# Predictions of a model fitted to DFT for materials that may not exist (not simulated directly)

| compound | space group | method | remark | result |
|---|---|---|---|---|
| O8VZr4 | P1 | ML-r²SCAN+U | - | shear modulus 72 GPa |
| PtSi on top of AlN(0001) | - | ML-r²SCAN with HSE06 band edges | this method failed a lab check | electron barrier 3.0 eV |